Values estimated by a neural network (not calculations):

We ran ML-HSE06 on a BeSiSb2(001) slab in No. 122 (from the bulk band edges) and found that its E_vac − E_VBM is 4.93 eV.
We ran ML-r2SCAN+rVV10 on Cs2MgI4 in Cmmm and found that its predicted band gap Eg is 3.82 eV.
We ran ML-r²SCAN on an Al13Ru2(012) slab in No. 2 and found that its specific surface energy is 1.21 J m-2.
We ran ML-HSE06 on interstitial hydrogen in Li2K2P2O7 in No. 15 (remark: further charges may be stable) and found that its (0/−) defect level above the top of the valence band is 4.48 eV.
When CaTiO3 (001) (orthorhombic perovskite type) with a Nb (110) overlayer is calculated with ML-r2SCAN+rVV10 with HSE06 band edges, the n-SBH is -0.02 eV.
When ML SnO/Td-MoTe2 is calculated with ML-r2SCAN+rVV10 with HSE06 band edges (remark: this method failed a lab check), the n-SBH is 2.51 eV.
When the V2C/ZnTe (110) metal-semiconductor junction is calculated with ML-r2SCAN with HSE06 band edges (remark: this method failed a lab check), the n-SBH is 0.87 eV.
When Sn4In2Ba3 in No. 12 is calculated with ML-r²SCAN, the bulk modulus B0 is 34.7 GPa.
We ran ML-r2SCAN with HSE06 band edges on phosphorus on the gallium site in ordered Ga0.5In0.5P in No. 122 (remark: further charges may be stable) and found that its (0/−) defect level above the top of the valence band is 1.80 eV.
When an IrRuSm(101) slab in No. 62 is calculated with ML-r²SCAN, the r²SCAN adsorption energy of NH3 is -1.05 eV.
When ML Sb2Te3/Zr (0001) is calculated with ML-r2SCAN+rVV10, the unrelaxed interfacial cleavage energy is 3.86 J m-2.
We ran ML-r2SCAN+rVV10 with HSE06 band edges on the monoclinic PbTi3O7 (100)/tetragonal Sr4As2O (001) interface and found that its valence band offset (PbTi3O7 relative to Sr4As2O) is -2.43 eV.